Machine-learning estimates, not calculations

P6/mmm YbSi2(10-11) on Pm-3m PbTiO3(110) | ML-r²SCAN+rVV10 (remark: this method failed a lab check: work of separation) | ideal work of separation (W_sep) 1.69 J/m2
Fm-3m Ca(111) on Pnnm Ti2Se(100) | ML-r²SCAN+rVV10 | ideal work of separation (W_sep) 1.72 J/m2
In2S3(001) on a cubic ZnS(100) substrate | ML-r²SCAN+rVV10 | ideal work of separation (W_sep) 0.92 J/m2
Pm-3m PrHg(100) on Cmm2 V2MoO8(010) | ML-r²SCAN+rVV10 (remark: this method failed a lab check: work of separation) | ideal work of separation (W_sep) 4.44 J/m2